Machine-learning estimates for materials that may not exist (not simulated directly):

When Zn4Cu24Ag3Rh (P-6m2, no. 187) is calculated with ML-r2SCAN meta-GGA, the intraband plasma frequency is 5.92 eV.
We ran ML-r2SCAN meta-GGA on Sr3Pt4Al7 (C2/m) and found that its intraband plasma frequency is 3.58 eV.
We ran ML-r2SCAN meta-GGA on BaNb2F11 (Ibam) and found that its intraband plasma frequency is 0.27 eV.
We ran ML-r2SCAN meta-GGA on La2Fe4Ge3Sb (P-4m2, no. 115) and found that its intraband plasma frequency is 1.75 eV.
When Mn10Ga5Co12Ru3 (P4/mmm) is calculated with ML-r2SCAN meta-GGA, the intraband plasma frequency is 2.93 eV.
We ran ML-r2SCAN meta-GGA on La8Mn3Cu9Sb16Pt4 (Amm2) and found that its intraband plasma frequency is 2.83 eV.
When Co6Ge2Si (Amm2, no. 38) is calculated with ML-r2SCAN meta-GGA, the intraband plasma frequency is 2.13 eV.
When Hf5Nb15B6As7 (I4/mcm, no. 140) is calculated with ML-r2SCAN meta-GGA, the intraband plasma frequency is 2.56 eV.
We ran ML-r2SCAN meta-GGA on Pd2Be3Si (R3m, no. 160) and found that its r2SCAN plasma frequency is 4.42 eV.
We ran ML-r2SCAN meta-GGA on OsIr3 (P4/mmm, no. 123) and found that its intraband plasma frequency is 9.04 eV.
We ran ML-r2SCAN meta-GGA on Sc9In14Cu9Sn10Ir3 (P-62m, no. 189) and found that its intraband plasma frequency is 2.62 eV.
When Sr10Al27Ni18Pd15 (C2/c) is calculated with ML-r2SCAN meta-GGA, the intraband plasma frequency is 2.67 eV.
When W5Ni (C2/m) is calculated with ML-r2SCAN meta-GGA, the intraband plasma frequency is 4.52 eV.
We ran ML-r2SCAN meta-GGA on CaAu6Si2 (R-3m) and found that its intraband plasma frequency is 5.25 eV.
When CuSe3 (Im-3m, no. 229) is calculated with ML-r2SCAN+rVV10, from the Fermi surface, the average plasma frequency ωp is 6.39 eV.
When La2Pt8Sb (Amm2, no. 38) is calculated with ML-r2SCAN meta-GGA, the intraband plasma frequency is 3.27 eV.